ML estimates for real and hypothetical materials.

[ML-r²SCAN+rVV10] W3Pt2AgCu2Al4(100) surface (space group Pm): surface energy = 2.02 J/m²
[ML-r²SCAN] In3GaTe4 (space group R3m): ε∞ (r2SCAN) = 8.5
[ML-r²SCAN] a-HfO2–Mg3Ti interface (remark: a learned potential made the glass; this method failed a lab check): EWF = 3.30 eV
[ML-r²SCAN+D4] ScCuCaSe3(10-1) surface (space group P21/m): ionization energy = 3.66 eV
[ML-r²SCAN+rVV10] a-In0.96N0.04 (2.368 g/cc) (remark: a learned potential made the glass): formation energy = 0.02 eV/atom
[ML-r²SCAN] RhTiAs(10-10) surface (space group P-62m): work function = 4.18 eV
[ML-r²SCAN] Fe (space group Im-3m), Ni in dilute solid solution: heat of solution with respect to the pure elemental solute = 0.17 eV
[ML-HSE06] ordered Mg0.5Cd0.5Te (space group Pmn21), Cd(Te) center (remark: further charges may be stable): (0/-1) CTL above the VBM = 2.01 eV